Machine-learning estimates, not calculations

formula	method	remark	work of separation [J/m²]
cubic LaSn<sub>3</sub>(111) on a hexagonal WS<sub>2</sub>(0001) substrate	ML-r²SCAN+rVV10	this method failed a lab check: work of separation	0.48
trigonal BaSb<sub>2</sub>O<sub>6</sub>(10-11) on an orthorhombic Ta<sub>3</sub>N<sub>5</sub>(001) substrate	ML-r²SCAN+rVV10	-	2.08
MoSi2-type TaNi<sub>2</sub>(110) on a hexagonal WN(0001) substrate	ML-r²SCAN+rVV10	-	5.8
Cmcm NbB(001) on Fddd TiSi2(010)	ML-r²SCAN+rVV10	-	3.99
Fm-3m Pt(100) on Fm-3m Li2Te(111)	ML-r²SCAN+rVV10	this method failed a lab check: work of separation	1.52
P4/mbm YB4(001) on Pm-3m HfRu(100)	ML-r²SCAN+rVV10	-	5.75
Pm-3m RuAl(110) on F-43m BeTe(110)	ML-r²SCAN+rVV10	this method failed a lab check: work of separation	1.58
PbFCl-type BaHCl(001) on a cubic BaTe(100) substrate	ML-r²SCAN+rVV10	-	0.26
monoclinic TaSb<sub>2</sub>(10-1) on a hexagonal LaCu<sub>2</sub>(0001) substrate	ML-r²SCAN+rVV10	-	2.04
P63/mmc PtSb(10-10) on Fm-3m PbS(100)	ML-r²SCAN+rVV10	this method failed a lab check: work of separation	0.61
hexagonal Pt<sub>2</sub>B(0001) on an orthorhombic Ca<sub>2</sub>SnO<sub>4</sub>(010) substrate	ML-r²SCAN+rVV10	this method failed a lab check: work of separation	1.47
B2 TbMg(110) on a cubic ScSe(100) substrate	ML-r²SCAN+rVV10	-	1.45